Surrogate-model predictions

[ML-HSE06] polar orthorhombic HfO2, Li in place of one Hf atom next to Ta in place of one Hf atom (remark: shallow levels aren't counted): transition level below conduction band (-7/-8) = 0.17 eV
[ML-predicted HSE06 hybrid DFT] hexagonal La2O3, substitutional F on the O site next to the vanadium interstitial: binding energy (positive if they attract) (F_O(+1) + vanadium_i(+1) → F_O–vanadium_i(+2)) = -0.05 eV
[ML-HSE06] zinc-blende GaAs, Cu_Ga-Cl_i complex (remark: shallow levels aren't counted): location of ε(0/-1) above the valence band edge = 0.23 eV
[estimated r2SCAN] 3C-SiC, vacancy-mediated As_Si (V_Si partner), q = +2: hopping barrier for long-range diffusion = 6.48 eV
[ML-predicted HSE06] HfZrO4 [Pc], nearest-neighbor pair of substitutional Si on the Hf sublattice and a Cu_Zr substitution, an ordered alloy (remark: shallow levels aren't counted): E(+2/+1) − E_VBM = 0.45 eV
[surrogate HSE06] h-BN [P63/mmc], Mn_i interstitial beside calcium at a boron site: binding energy of the pair in charge state +2 = 2.04 eV
[estimated HSE06] bixbyite In2O3, Ga replacing an O atom beside Al on the In site: energy released by the reaction Al_In(0) + Ga_O(+3) → Al_In–Ga_O(+3) = 1.07 eV
[ML-r2SCAN] β-Ga2O3, P on the O site paired with a O vacancy in the -1 charge state: migration barrier = 3.75 eV